Machine-learning estimates, not calculations

1. P-3m1 TiTe2(0001) on Fm-3m CdF2(111): ML-r2SCAN+rVV10 (remark: this method failed a lab check: work of separation) work of separation 0.38 J m⁻²
2. W(100) [Im-3m] with a Zr5Te6(11-20) [P-3m1] overlayer: ML-r2SCAN+rVV10 work of separation 3.44 J m⁻²
3. Cu2CdGeTe4(110) [I-42m] with an YGe(010) [Cmcm] overlayer: ML-r2SCAN+rVV10 (remark: this method failed a lab check: work of separation) work of separation 1.67 J m⁻²
4. Ru(10-11) [P63/mmc] with a NbAs(001) [I41md] overlayer: ML-r2SCAN+rVV10 work of separation 5.56 J m⁻²
5. P4/mmm TiAl(001) on Pm-3m NiAl(110): ML-r2SCAN+rVV10 work of separation 4.06 J m⁻²
6. Fm-3m PtIn2(111) on Pnma Ni3B(010): ML-r2SCAN+rVV10 work of separation 2.81 J m⁻²
7. Al(111) [Fm-3m] with a NiTe2(0001) [P-3m1] overlayer: ML-r2SCAN+rVV10 work of separation 0.93 J m⁻²
8. Pm-3m TlBr(110) on Pm-3m KZnF3(110): ML-r2SCAN+rVV10 work of separation 0.64 J m⁻²